formula; symmetry; system; method; remark; result
CuNaS (10-10); P63/mmc, no. 194; from the bulk band edges; ML-HSE06; -; valence band maximum below the vacuum level 3.4 eV
NbSnPd5; P4/mmm, no. 123; -; ML-r2SCAN; -; formation enthalpy -0.4 eV atom⁻¹
Ta4Ga2Si2Ge; Fdd2; -; ML-r2SCAN; -; bulk elastic modulus 189 GPa
Pb(111) on Li2O(110) (antifluorite structure); -; -; ML-r2SCAN+rVV10 with HSE06 band edges; -; n-type Schottky barrier 3.7 eV
NbGa3/Ge(001) Schottky junction; -; -; ML-r2SCAN with HSE06 band edges; this method failed a lab check; n-type Schottky barrier 0.5 eV
RhTbSr3O6; Pnn2, no. 34; temperature: 300 K; ML-r2SCAN; -; phonon thermal conductivity of the isotopically pure crystal 4 W/m·K
Na2Ge2Se5; Cmcm; -; ML-r2SCAN+rVV10; without LO-TO splitting; highest phonon wavenumber at q = 0 (without LO–TO splitting) 325 cm-1
Ta2Ca2P3N; Cmm2, no. 35; -; ML-r2SCAN; -; room-temperature resistivity 76 μΩ·cm